Output of a DFT surrogate for known or invented materials.

[ML-DFT (r2SCAN)] Y8TiSe4S3 (space group R-3m): unscreened plasma energy of free electrons = 2.45 eV
[ML-DFT (r2SCAN)] Ca2Ga7Ge (space group P-4m2): unscreened plasma energy of free electrons = 5.34 eV
[ML-DFT (r2SCAN)] Y2Si3CuP4 (space group P-4m2): unscreened plasma energy of free electrons = 4.22 eV
[ML-DFT (r2SCAN)] Nb2Ru3In (space group P4/mmm): unscreened plasma energy of free electrons = 3.53 eV
[ML-DFT (r2SCAN)] MgFe2SnIr8 (space group R-3): unscreened plasma energy of free electrons = 2.64 eV
[ML-DFT (r2SCAN)] Mg6Ir2Cr (space group P-3m1): unscreened plasma energy of free electrons = 3.79 eV
[ML-DFT (r2SCAN)] Sr2LaAl2O7 (space group I4/mmm): unscreened plasma energy of free electrons = 1.49 eV
[ML-DFT (r2SCAN)] Hf2Cu3Ga4Si (space group P-4m2): unscreened plasma energy of free electrons = 4.01 eV